Ca₂IrZn₃Ge₄ (P-4m2) by ML-r²SCAN => plasma frequency 4.91 eV
Sr₃Be₂Ge₄ (Pm) by ML-r²SCAN => plasma frequency 2.73 eV
GaPt2Sn3 (C2/m) by ML-r²SCAN => plasma frequency 4.92 eV
Pd₁₂Rh₃Al (P4/mmm) by ML-r²SCAN => plasma frequency 4.46 eV
LuFe4Ge2 (Cm) by ML-r²SCAN => plasma frequency 2.99 eV
Ti₁₁Al₂Fe₃Ir₁₂Pt₁₀ (C2/m) by ML-r²SCAN => plasma frequency 2.53 eV
IrCu₇₂Si₂₃ (P-6m2) by ML-r²SCAN => plasma frequency 4.07 eV
Tl₂Zr₃Te₆ (C2/m) by ML-r²SCAN => plasma frequency 2.57 eV